Approximate values: calculated results with some random noise added.

For Bi on Si's site next to C on Si's site in diamond cubic Si (Fd-3m), we find the approximate DFT (r2SCAN) binding energy (positive if they attract) (Bi_Si(+1) + C_Si(0) → Bi_Si–C_Si(+1)) to be 0.3 eV.
Checked the approximate hybrid DFT (HSE06) binding energy (positive if they attract) (Cl_O(0) + Cl_O(+1) → Cl_O–Cl_O(+1)) for Cl on O's site next to Cl on O's site in Cu2O (Pn-3m) and got 0.98 eV.
In the approximate DFT (r2SCAN) description of the H–Sr complex (H_i–Sr_La) in rhombohedral perovskite lanthanum aluminate, the binding energy (positive if they attract) (Sr_La(-1) + H_i(+1) → Sr_La–H_i(0)) is -0.05 eV.
In the case of the Sc–C complex (Sc_Ga–C_Ga) in GaN (gallium nitride), the binding energy (positive if they attract) (Fermi level at mid-gap) from approximate hybrid DFT (HSE06) is 0.38 eV.
With exchange and correlation described by approximate hybrid DFT (HSE06), the binding energy (positive if they attract) (Sr_Hf(-2) + H_i(+1) → Sr_Hf–H_i(-1)) for the H–Sr complex (H_i–Sr_Hf) in HfO2 (hafnium oxide) (Pca21) is about 0.36 eV.
